Neural-network predictions for materials that may not exist

formula & symmetry & case & functional & remark & result \\
\hline
Sr₃AgGa & Cmcm & - & ML-HSEsol & - & predicted bandgap energy 0.00 eV \\
amorphous Si96B4 oxide & - & - & ML-r2SCAN+rVV10 & a learned potential made the glass & mass density 2.19 g/cm3 \\
TiSn₇S₁₆ & Immm & Cuᵢ defect, in the growth regime where the defect forms most readily & ML-r2SCAN with HSE06 band edges & further charges may be stable & defect formation energy E^f for a mid-gap Fermi level -0.30 eV \\
yttrium oxyorthogermanate (Y₂GeO₅) & C2/c & - & ML-r2SCAN & - & r2SCAN-BTE orientationally averaged lattice thermal conductivity at 300 K in the isotopically pure limit 3.20 W/(m·K) \\
GaAs/Si0.90625Ge0.09375 on Si0.25Ge0.75(001) & - & - & ML-HSE06 with spin–orbit coupling & this method failed a lab check & conduction band lineup (second layer measured from the first layer) -0.59 eV \\
PtSn₂/N-terminated diamond (111) interface & - & - & ML-r2SCAN with HSE06 band edges & this method failed a lab check & Schottky barrier Φn 0.63 eV \\
Ca₂BiCrO₆ & P2₁/m & - & ML-r2SCAN+U & - & shear modulus 80 GPa \\
RaSiO₃ & P6₃/mmc & - & ML-r2SCAN & - & predicted bandgap energy 4.23 eV \\
a-SiO₂/a-HfO₂ (oxide layer: 75% Ge + 25% Sm) & - & - & ML-r2SCAN & a learned potential made the glass; this method failed a lab check; the HfO2 is largely crystalline & threshold voltage shift ΔVth -0.169 V \\
Al & Im-3m & dilute In solute & ML-r2SCAN & - & solution enthalpy referenced to the pure solute element 0.83 eV \\
NaAlP₂S₆ & Fdd2 & P_Al defect, in the growth regime where the defect forms most readily & ML-r2SCAN+rVV10 with HSE06 band edges & further charges may be stable & defect formation energy E^f for a mid-gap Fermi level 0.96 eV \\
WIr₃/SiGe (110) interface & - & - & ML-r2SCAN with HSE06 band edges & this method failed a lab check & Schottky barrier Φn 0.72 eV \\
amorphous Ta84As10Zn6 oxide & - & - & ML-r2SCAN+rVV10 & a learned potential made the glass & mass density 7.14 g/cm3 \\
CaGePtW & Amm2 & - & ML-r2SCAN & - & shear modulus 53 GPa \\
GdTiSbO₆ & P312 & - & ML-r2SCAN+U & - & electron effective mass 1.14 m_0 \\
Li₂ZnAgBr₅ & P4₂/m & - & ML-r2SCAN+rVV10 & without LO-TO splitting & maximum zone-center phonon frequency (no LO-TO splitting) 341 1/cm \\